Crystal	Theory	Remark	Schottky barrier to the conduction band [eV]
CoGa3 on H-terminated diamond(110)	ML-r2SCAN with HSE06 band edges	this method failed a lab check	4.91
CuGa2 on Si(110), with segregated Pd	ML-r2SCAN with HSE06 band edges	this method failed a lab check	0.68
VRh3 on InGaP2(001)	ML-r2SCAN with HSE06 band edges	this method failed a lab check	0.84
TiB2 on β-Ga2O3(100)	ML-r2SCAN with HSE06 band edges	this method failed a lab check	0.17
C49-TiSi2/AlN(0001) metal-semiconductor junction	ML-r2SCAN with HSE06 band edges	this method failed a lab check	2.62
Rh3Se8/6H-SiC(000-1) metal-semiconductor junction	ML-r2SCAN with HSE06 band edges	this method failed a lab check	1.54
VPd2 on diamond(111)	ML-r2SCAN with HSE06 band edges	this method failed a lab check	3.95
TaRu/diamond(100) metal-semiconductor junction	ML-r2SCAN with HSE06 band edges	this method failed a lab check	4.16
ScCo/diamond(100) metal-semiconductor junction	ML-r2SCAN with HSE06 band edges	this method failed a lab check	4.06
YRh2/AlP(001) metal-semiconductor junction	ML-r2SCAN with HSE06 band edges	this method failed a lab check	0.48
LaOs2/Si(110) metal-semiconductor junction	ML-r2SCAN with HSE06 band edges	this method failed a lab check	0.44
NbSn2/ZnO(0001) metal-semiconductor junction	ML-r2SCAN with HSE06 band edges	this method failed a lab check	-0.66
HfC/ZnSe(110) metal-semiconductor junction	ML-r2SCAN with HSE06 band edges	this method failed a lab check	0.63
OsO2/ZnO(0001) metal-semiconductor junction	ML-r2SCAN with HSE06 band edges	this method failed a lab check	0.98
La2Sn5/O-terminated diamond(111) metal-semiconductor junction	ML-r2SCAN with HSE06 band edges	this method failed a lab check	4.45
MoPt2Si3/GaP(100) metal-semiconductor junction	ML-r2SCAN with HSE06 band edges	this method failed a lab check	1.34
ScPt3/c-BN(110) metal-semiconductor junction	ML-r2SCAN with HSE06 band edges	this method failed a lab check	2.96
NbCr2/β-Ga2O3(001) metal-semiconductor junction	ML-r2SCAN with HSE06 band edges	this method failed a lab check	0.15
V3B2/GaAs(100) metal-semiconductor junction	ML-r2SCAN with HSE06 band edges	this method failed a lab check	0.59
TiRh3/AlGaSb2(110) metal-semiconductor junction	ML-r2SCAN with HSE06 band edges	this method failed a lab check	0.53
VN on CdZnTe2(110)	ML-r2SCAN with HSE06 band edges	this method failed a lab check	0.73
RuO2/AlAs(001) metal-semiconductor junction	ML-r2SCAN with HSE06 band edges	this method failed a lab check	1.37
Mo2N/3C-SiC(100) metal-semiconductor junction	ML-r2SCAN with HSE06 band edges	this method failed a lab check	0.55
TaC/InGaAs2(110) metal-semiconductor junction	ML-r2SCAN with HSE06 band edges	this method failed a lab check	-0.27
PtPb4/Ga2AsP(110) metal-semiconductor junction	ML-r2SCAN with HSE06 band edges	this method failed a lab check	1.20
ErGa3/Si(100) metal-semiconductor junction, with Zr segregation	ML-r2SCAN with HSE06 band edges	this method failed a lab check; 4f levels left out	0.21
ZrW2/GaN(000-1) metal-semiconductor junction	ML-r2SCAN with HSE06 band edges	this method failed a lab check	0.42
V2C/β-Ga2O3(001) metal-semiconductor junction	ML-r2SCAN with HSE06 band edges	this method failed a lab check	0.07
Mo2N/c-BN(110) metal-semiconductor junction	ML-r2SCAN with HSE06 band edges	this method failed a lab check	3.34
ScCu/InAlP2(001) metal-semiconductor junction	ML-r2SCAN with HSE06 band edges	this method failed a lab check	0.80
Zr2Si/ZnO(0001) metal-semiconductor junction	ML-r2SCAN with HSE06 band edges	this method failed a lab check	-0.54
PdSn/AlSb(001) metal-semiconductor junction	ML-r2SCAN with HSE06 band edges	this method failed a lab check	0.94